Machine-learning estimates, not calculations

With ML-predicted HSE06 hybrid DFT, we obtain for Mg incorporated on the Hf sublattice next to interstitial Na (Mg(Hf)–Na(i)) in monoclinic hafnium oxide [P21/c] (remark: shallow levels aren't counted) a (+1/−1) level relative to the valence band maximum of 0.99 eV.